Values estimated by a neural network for real and hypothetical materials (not first-principles results):

Within ML-r²SCAN+rVV10, Zr(0001)/anatase-type TiO₂(001) is found to have an interfacial spacing d of 1.21 Å.
W(110) on Zr-ended Zr2SnC(0001) (211 MAX structure) was studied in ML-r²SCAN+rVV10, where its interfacial spacing d equals 2.53 Å.
TiAl(101)/Mo₅Si₃(101) was studied in ML-r²SCAN+rVV10, where its interfacial spacing d equals 1.85 Å.
Al₃Sc(111)/IrO₂(100) was studied in ML-r²SCAN+rVV10, where its interfacial spacing d equals 0.96 Å.
Within ML-r²SCAN+rVV10, Tl(0001)/TaB(111) is found to have an interfacial spacing d of 2.39 Å.
Cu(001) on Ti5Si3(10−10) (Mn5Si3 structure) was studied in ML-r²SCAN+rVV10, where its interfacial spacing d equals 1.64 Å.
Within ML-r²SCAN+rVV10, V(110)/Ni₂B(101) is found to have an interfacial spacing d of 1.65 Å.
Within ML-r²SCAN+rVV10, Ni(111)/Ti-terminated Ti₅Si₃(10−11) is found to have an interfacial spacing d of 1.43 Å.
Ir(001)/Mo₂N(001) was studied in ML-r²SCAN+rVV10, where its interfacial spacing d equals 2.15 Å.
Within ML-r²SCAN+rVV10, Al₃Sc(111)/CoSi₂(110) is found to have an interfacial spacing d of 2.06 Å.
Within ML-r²SCAN+rVV10, Fe(110)/B-terminated VB₂(0001) is found to have an interfacial spacing d of 1.74 Å.
Within ML-r²SCAN+rVV10, Cu(001) on InTaO4(010) (wolframite structure) is found to have an interfacial spacing d of 1.84 Å.
Within ML-r²SCAN+rVV10, Pb(111) on ThO2(110) (fluorite structure) is found to have an interfacial spacing d of 3.01 Å.
Within ML-r²SCAN+rVV10, Pb(111)/CoSi(001) is found to have an interfacial spacing d of 2.21 Å.
Within ML-r²SCAN+rVV10, Ca(111)/LaAlO₃(11−20) is found to have an interfacial spacing d of 1.64 Å.
Within ML-r²SCAN+rVV10, AgMg(110)/CoSi(001) is found to have an interfacial spacing d of 2.10 Å.
K(110)/C49-type TiSi₂(111) was studied in ML-r²SCAN+rVV10, where its interfacial spacing d equals 2.31 Å.
Within ML-r²SCAN+rVV10, CoAl(110) on MoO2(100) (tugarinovite structure) is found to have an interfacial spacing d of 1.54 Å.
Within ML-r²SCAN+rVV10, Pd(001) on VSi2(11−21) (C40 structure) is found to have an interfacial spacing d of 1.63 Å.
Co(0001)/ZnGa₂O₄(001) was studied in ML-r²SCAN+rVV10, where its interfacial spacing d equals 1.70 Å.
Ru(0001)/B-terminated W₂B(001) was studied in ML-r²SCAN+rVV10, where its interfacial spacing d equals 1.49 Å.
Na(110)/LaOBr(001) was studied in ML-r²SCAN+rVV10, where its interfacial spacing d equals 2.99 Å.
Mo(110)/polar orthorhombic hafnia-type ZrO₂(100) was studied in ML-r²SCAN+rVV10, where its interfacial spacing d equals 1.47 Å.
Within ML-r²SCAN+rVV10, K(110)/YAlO₃(100) is found to have an interfacial spacing d of 2.24 Å.